Estimates, from a fitted model

# ML-estimated energy of formation [eV per atom]; ML-estimated Debye characteristic temperature [K]
BI0.75Br2.25: -0.47 98.4
Li13.957Cu2.463Si4: -0.22 500
gadolinium cobalt nickel oxide (GdCo0.98Ni0.02O2.968): -2.59 457
O5TaTl5: -1.43 137
copper iridium chromium sulfide (CuIr1.69Cr0.31S4): -0.50 270
PbBrOF [C2/m]: -1.29 158
Sr2GeO4: -2.86 401
K2NaSnIBr6: -1.37 128
strontium chloride (SrCl3) [C2/m]: -2.12 218
Hf-Ti compound HfTi5 [P6/mmm]: -0.05 345
Y-Ir compound Y2Ir17: -0.22 338
SrSiF6: -3.81 368
ClEu: -2.15 184
lead strontium oxide (Pb1.99Sr0.01O): -0.71 134
BiS0.16Se0.84I: -0.36 128
MgPH3O5: -2.09 536
Ti0.52Nb0.48N: -1.53 666
CaLiBi2Nb3O12 [Aea2]: -2.51 379
Cs9Cd6HgBrCl21: -1.81 167
Mn(PO2)2: -2.13 394
ReNCl4O4: -0.67 161
potassium sodium cobalt oxide (K0.3Na0.2CoO2): -1.40 340
tantalum niobium oxide (Ta0.01Nb1.99O5): -2.81 432
sodium copper vanadium oxide (NaCu4V3O12): -1.78 414
CeLu4: -0.09 157
calcium gallium palladium oxide (Ca2Ga4Pd3O14): -1.79 414
calcium erbium fluoride (Ca0.42Er0.005F2.58): -1.75 232
Dy2Te3O12: -2.00 407
Eu2CBr2: -1.46 170
Sc3Si2Ru5: -0.72 392
europium cobalt oxide (EuCoO3): -2.42 441
vanadium tungsten oxide (V0.56W0.44O2): -2.41 495